Estimated by a model fitted to DFT

{"formula": "InGaZnO4", "sg": "P2/m", "case": "Na on Zn's site next to a vacancy of Ga, an ordered alloy", "xc": "ML-predicted HSE06", "remark": "shallow levels aren't counted", "distance of the -1/-3 level below the conduction band [eV]": 0.85}